Estimates, from a fitted model

Table. ML-estimated enthalpy of formation ΔH_f [eV atom⁻¹].
UCdS4 = -1.14
TbUN3 = -1.66
ThPt2 intermetallic = -1.21
cesium plutonium magnesium chloride Cs2Pu3MgCl16 = -2.13
plutonium osmium selenide PuOsSe4 = -0.89
strontium uranium sulfide SrUS4 = -1.76
uranium silver oxide UAg2O4 = -1.97
NpH4 = -0.39
PuCo3 intermetallic = -0.17
UNi intermetallic = -0.20
uranium manganese oxide U0.4Mn2.6O6 = -2.18
strontium uranium gallium oxide Sr4UGa2O10 = -3.06
neptunium sulfide Np2S5 = -1.55
ThCo3 = -0.20
uranium aluminum oxide UAl2O6 = -3.35
uranium(III) oxide = -3.39
yttrium thorium iron oxide Y2.72Th0.28Fe5O12 = -2.61
UAl2Cu = -0.30
Sr2Sm2U2O11 = -3.54
indium uranium sulfide In11U4S22 (space group C2/m) = -1.05
YbPo2 = -0.95
U3Sn = -0.17
sodium uranium sulfide Na2US4 = -1.45
PuSe2O6 (space group P2_1/c) = -1.78
US6Mo = -0.98
Sr2ZnUO6 = -3.09
Mg9NpPd6 = -0.55
O2Th0.75Zr0.25 = -4.09
calcium plutonium oxide CaPuO3 = -3.47
USiO5 = -3.17